Crystal & Space group & Case & Functional & Result \\
\hline
CaCdMg₂Se₄ & I-42m, tetragonal & - & ML-r²SCAN & mean lattice thermal conductivity with one isotope of each element at 300 K by the Boltzmann equation in r2SCAN 4.0 W/(m K) \\
Bi3O4Cl & C2/c & at 300 K & ML-r²SCAN & isotopically pure lattice thermal conductivity 1.18 W/(m K) \\
Mg₈SnGe₇As₁₂P₄ & Pnnm, orthorhombic & - & ML-r²SCAN & mean lattice thermal conductivity with one isotope of each element at 300 K by the Boltzmann equation in r2SCAN 8.2 W/(m K) \\
LiCaGaAsS & R-3m & at 300 K & ML-r2SCAN+rVV10 & isotopically pure lattice thermal conductivity 6.0 W/(m K) \\
CaMnCu3O5 & Cmmm & at 300 K & ML-r²SCAN & isotopically pure lattice thermal conductivity 6.0 W/(m K) \\
Rb4SrCl6 & R-3c & at 300 K & ML-r2SCAN+rVV10 & isotopically pure lattice thermal conductivity 0.59 W/(m K) \\
FrRbO₂ & C2/c, monoclinic & absolute temperature 300 K & ML-r²SCAN & isotopically pure lattice thermal conductivity 1.03 W/(m K) \\
Cs₈Na₃TbMg₂Bi₆ & P2₁2₁2, orthorhombic & absolute temperature 300 K & ML-r²SCAN & isotopically pure lattice thermal conductivity 0.318 W/(m K) \\
BaSr₂Sb₂ & P-3m1, trigonal & absolute temperature 300 K & ML-r2SCAN+rVV10 & isotopically pure lattice thermal conductivity 1.93 W/(m K) \\
Cs₄TiGeSb₄ & I222, orthorhombic & temperature: 300 & ML-r²SCAN & mean lattice thermal conductivity with one isotope of each element at 300 K by the Boltzmann equation in r2SCAN 0.39 W/(m K) \\
SrRu₂Te₅ & P-1, triclinic & temperature: 300 & ML-r2SCAN+rVV10 & mean lattice thermal conductivity with one isotope of each element at 300 K by the Boltzmann equation in r2SCAN 1.61 W/(m K) \\
Hf₇B₁₄W₇Se₁₉S₁₄ & Pmc2₁, orthorhombic & temperature: 300 & ML-r2SCAN+rVV10 & mean lattice thermal conductivity with one isotope of each element at 300 K by the Boltzmann equation in r2SCAN 22.3 W/(m K) \\